Machine-learning estimates, not calculations

Compound  Space group  System  Method  Remark  Result
monoclinic HfO2  P21/c, No. 14  tungsten-iron pair (W_Hf–Fe_i)  estimated hybrid DFT (HSE06)  shallow levels aren't counted  triple acceptor level (2−/3−) above Ev 5.47 eV
4H-SiC  -  sulfur hopping between interstitial positions, +1 charge state  surrogate DFT (r2SCAN)  -  migration barrier 1.85 eV